Estimates for ideal, clean interfaces

surrogate r2SCAN+rVV10 predicts that Fm-3m Co2MnGe(111) on I4/mmm In(001) has a work of interfacial separation of 2.9 J m-2.